Estimated by a model fitted to DFT

| formula | system | method | result |
|---|---|---|---|
| α-aluminum(III) oxide | C–Nb complex (C_O–Nb_Al) | ML-predicted HSE06 | binding energy of the complex (neutral pair from neutral constituents, energy cost of separating the pair) 4 eV |
| 4H-carborundum | migration of the As interstitial, charge state +1 | ML-predicted r²SCAN | migration barrier 2.2 eV |
| monoclinic hafnium(IV) oxide | Se–vacancy complex (Se_O–V_O) | ML-predicted HSE06 | binding energy of the complex ((Se_O-V_O)• from Se_O× + V_O•, energy cost of separating the pair) 0.9 eV |